Q: What does ML-r²SCAN+rVV10 give for cubic ZnAl₂O₄ (100) covered by trigonal MgBe₂N₂ (10-11), coincidence cell 3 (remark: this method failed a lab check)?
A: The W_sep is 1.73 J/m^2.

Q: What does ML-r²SCAN+rVV10 give for tetragonal AuI (001) covered by hexagonal Tc (10-11) (remark: this method failed a lab check)?
A: The W_sep is 1.39 J/m^2.

Task: estimate the ML-r²SCAN+rVV10 result for trigonal GeO₂ (10-10) covered by cubic Li₂S (111), coincidence cell 4 (remark: this method failed a lab check).
Answer: W_sep 1.37 J/m^2

Task: estimate the ML-r²SCAN+rVV10 result for hexagonal AlN (11-20) covered by orthorhombic ScAlN₂ (110) [wurtzite (10-10)] (remark: this method failed a lab check).
Answer: W_sep 2.71 J/m^2

Q: What does ML-r²SCAN+rVV10 give for body-centered cubic K (111) covered by orthorhombic ZrPtGe (001), coincidence cell 3 (remark: this method failed a lab check)?
A: The W_sep is 1.29 J/m^2.

Q: What does ML-r²SCAN+rVV10 give for hexagonal Mg (0001) covered by monoclinic NbTe₂ (20-1), coincidence cell 2 (remark: this method failed a lab check)?
A: The W_sep is 0.83 J/m^2.

Q: What does ML-r²SCAN+rVV10 give for P-6m2 WN(10-12) on R-3m Sr3V2O8(01-12) (remark: this method failed a lab check)?
A: The W_sep is 1.83 J/m^2.

Q: What does ML-r²SCAN+rVV10 give for Fm-3m ThSe(100) on Fm-3m MgO(100) (remark: this method failed a lab check)?
A: The W_sep is 0.48 J/m^2.

Q: What does ML-r²SCAN+rVV10 give for MgCu2-type HfMo₂ (111) covered by hexagonal NbAu₂ (10-10), coincidence cell 3 (remark: this method failed a lab check)?
A: The W_sep is 5.43 J/m^2.

Q: What does ML-r²SCAN+rVV10 give for orthorhombic Au₂O₃ (010) covered by tetragonal ZnSnP₂ (110) (remark: this method failed a lab check)?
A: The W_sep is 3.00 J/m^2.

Task: estimate the ML-r²SCAN+rVV10 result for tetragonal LaOF (101) covered by monoclinic Ga₄GeO₈ (20-1) (remark: this method failed a lab check).
Answer: W_sep 0.91 J/m^2

Task: estimate the ML-r²SCAN+rVV10 result for tetragonal AlInAs₂ (100) [zincblende (110)] covered by half-Heusler NbFeSb (110) (remark: this method failed a lab check).
Answer: W_sep 2.53 J/m^2